ML estimates for possibly hypothetical materials (not simulated directly)

We ran ML-r²SCAN, quasi-harmonic to first order on the barium tungsten carbide BaWC7 [Cmmm] and found that its r²SCAN orientation-averaged coefficient of linear thermal expansion at room temperature is 5.6 ×10⁻⁶ K⁻¹.
We ran ML-r²SCAN, quasi-harmonic to first order on CaSc2Te4 [Fd-3m] and found that its r²SCAN orientation-averaged coefficient of linear thermal expansion at room temperature is 8.3 ×10⁻⁶ K⁻¹.
We ran ML-r2SCAN on HfNbMo2 [P4/mmm] and found that its average linear thermal expansivity at room temperature is 6.8 ×10⁻⁶ K⁻¹.
We ran ML-r²SCAN, quasi-harmonic to first order on the Fe-Ir compound FeIr7 [P4/mmm] and found that its r²SCAN orientation-averaged coefficient of linear thermal expansion at room temperature is 6.8 ×10⁻⁶ K⁻¹.
When SbSc2Se [P63/mmc] is calculated with ML-r²SCAN+rVV10, quasi-harmonic to first order, the r²SCAN orientation-averaged coefficient of linear thermal expansion at room temperature is 11.8 ×10⁻⁶ K⁻¹.
We ran ML-r²SCAN, quasi-harmonic to first order on the Tb-Cr-Co compound TbCrCo [Cmcm] and found that its r²SCAN orientation-averaged coefficient of linear thermal expansion at room temperature is 13.3 ×10⁻⁶ K⁻¹.
When the Ta-Ni-Zn compound TaNiZn [P-62m] is calculated with ML-r2SCAN, the average linear thermal expansivity at room temperature is 9.5 ×10⁻⁶ K⁻¹.
When the Co-Al compound Co2Al5 [P63/mmc] is calculated with ML-r2SCAN, the average linear thermal expansivity at room temperature is 9.4 ×10⁻⁶ K⁻¹.
We ran ML-r²SCAN+rVV10, quasi-harmonic to first order on Ba3Ca3Y12Ni4 [R3m] and found that its r²SCAN orientation-averaged coefficient of linear thermal expansion at room temperature is 12.6 ×10⁻⁶ K⁻¹.
When the Ta-Mo-Pt-W compound Ta4Mo6Pt3W2 [Cm] is calculated with ML-r²SCAN, quasi-harmonic to first order, the r²SCAN orientation-averaged coefficient of linear thermal expansion at room temperature is 6.1 ×10⁻⁶ K⁻¹.
When the potassium strontium uranium oxide K2Sr2UO6 [C2/m] is calculated with ML-r2SCAN, the average linear thermal expansivity at room temperature is 14.8 ×10⁻⁶ K⁻¹.
When GeLiSSe [P21/c] is calculated with ML-r²SCAN+rVV10, quasi-harmonic to first order, the r²SCAN orientation-averaged coefficient of linear thermal expansion at room temperature is 21.3 ×10⁻⁶ K⁻¹.
We ran ML-r²SCAN, quasi-harmonic to first order on Ti5WCo4 [I4/mmm] and found that its r²SCAN orientation-averaged coefficient of linear thermal expansion at room temperature is 7.4 ×10⁻⁶ K⁻¹.
We ran ML-r²SCAN, quasi-harmonic to first order on the yttrium gallium oxide Y3Ga5O12 [Ia-3d] and found that its r²SCAN orientation-averaged coefficient of linear thermal expansion at room temperature is 7.1 ×10⁻⁶ K⁻¹.
We ran ML-r²SCAN+rVV10 on InS3Si [P2/c] and found that its average linear thermal expansivity at room temperature is 12.3 ×10⁻⁶ K⁻¹.
We ran ML-r²SCAN, quasi-harmonic to first order on the cobalt manganese silicide Co2MnSi [Fm-3m] and found that its r²SCAN orientation-averaged coefficient of linear thermal expansion at room temperature is 8.5 ×10⁻⁶ K⁻¹.
When the barium gold nitride Ba6AuN2 [C2/m] is calculated with ML-r²SCAN+rVV10, quasi-harmonic to first order, the r²SCAN orientation-averaged coefficient of linear thermal expansion at room temperature is 16.6 ×10⁻⁶ K⁻¹.
We ran ML-r²SCAN, quasi-harmonic to first order on the calcium indium nitride Ca5In2N4 [Cmce] and found that its r²SCAN orientation-averaged coefficient of linear thermal expansion at room temperature is 11.9 ×10⁻⁶ K⁻¹.
When NaO3 [R-3m] is calculated with ML-r²SCAN, quasi-harmonic to first order, the r²SCAN orientation-averaged coefficient of linear thermal expansion at room temperature is 35.8 ×10⁻⁶ K⁻¹.
We ran ML-r2SCAN on Li2P [I41/amd] and found that its average linear thermal expansivity at room temperature is 25.6 ×10⁻⁶ K⁻¹.
When C3Rh2S2Se4V4 [P-3m1] is calculated with ML-r²SCAN, quasi-harmonic to first order, the r²SCAN orientation-averaged coefficient of linear thermal expansion at room temperature is 8.9 ×10⁻⁶ K⁻¹.
We ran ML-r2SCAN on Ca3Gd3SbSi2O14 [P321] and found that its average linear thermal expansivity at room temperature is 8.8 ×10⁻⁶ K⁻¹.
We ran ML-r2SCAN on the strontium platinum oxide SrPt4O9 [P-6c2] and found that its average linear thermal expansivity at room temperature is 5.4 ×10⁻⁶ K⁻¹.
We ran ML-r²SCAN, quasi-harmonic to first order on B20Mn3Rh10Ti2 [Immm] and found that its r²SCAN orientation-averaged coefficient of linear thermal expansion at room temperature is 6.9 ×10⁻⁶ K⁻¹.
We ran ML-r²SCAN, quasi-harmonic to first order on Ba2CdS2Se4 [P21/m] and found that its r²SCAN orientation-averaged coefficient of linear thermal expansion at room temperature is 18.7 ×10⁻⁶ K⁻¹.
When the iron oxide Fe3O [P-31c] is calculated with ML-r2SCAN, the average linear thermal expansivity at room temperature is 12.2 ×10⁻⁶ K⁻¹.
We ran ML-r²SCAN+rVV10, quasi-harmonic to first order on Zn2SeS [P-4m2] and found that its r²SCAN orientation-averaged coefficient of linear thermal expansion at room temperature is 7.2 ×10⁻⁶ K⁻¹.
We ran ML-r²SCAN, quasi-harmonic to first order on the Pt-Zn compound PtZn2 [Cmmm] and found that its r²SCAN orientation-averaged coefficient of linear thermal expansion at room temperature is 14.1 ×10⁻⁶ K⁻¹.
When BInN2 [P3m1] is calculated with ML-r2SCAN, the average linear thermal expansivity at room temperature is 4.9 ×10⁻⁶ K⁻¹.
When Mg2AlC [R-3m] is calculated with ML-r2SCAN, the average linear thermal expansivity at room temperature is 13.2 ×10⁻⁶ K⁻¹.
We ran ML-r²SCAN, quasi-harmonic to first order on the calcium zinc telluride Ca2ZnTe3 [Cc] and found that its r²SCAN orientation-averaged coefficient of linear thermal expansion at room temperature is 7.7 ×10⁻⁶ K⁻¹.
We ran ML-r2SCAN on the lanthanum scandium zinc silicide La2ScZn2Si2 [Cm] and found that its average linear thermal expansivity at room temperature is 11.7 ×10⁻⁶ K⁻¹.